Estimated by a model fitted to DFT

| compound | functional | work of separation [J/m²] |
|---|---|---|
| Fm-3m Au(100) on Pm-3m TiRe(110) | ML-predicted r²SCAN+rVV10 | 4.09 |